# Predictions of a model fitted to DFT (not calculations)

We ran ML-r²SCAN+rVV10 on HgAsP (Pm) and found that its universal anisotropy index is 5.4.
When CaAlNiPd (Cm) is calculated with ML-DFT (r2SCAN), the vibrational free energy (100 K) is 28.4 meV/atom.
When KBiMo2O8 (P2/c) (at 300 K) is calculated with ML-DFT (r2SCAN), the median lifetime (heat carriers) is 1.31 ps.
When ZrIrCuSi2 (I-4m2) is calculated with ML-DFT (r2SCAN), the Poisson ratio is 0.315.
We ran ML-DFT (r2SCAN) on CsBaTaO4 (I4mm) and found that its electron density of states mass is 1.15 m_e.
When Mg2CrMoO6 (R3) is calculated with ML-r²SCAN+U, the electron mass (along c) is 3.5 m_e.
When Cs5AsP4Se12 (P42/m) is calculated with ML-r²SCAN+rVV10 shifted to the HSE06 gap, the direct absorption at 589 nm is 0.0 per μm.
When Au7Pt2Al (C2/c) is calculated with ML-DFT (r2SCAN), the states at the Fermi level is 0.311 per eV per atom.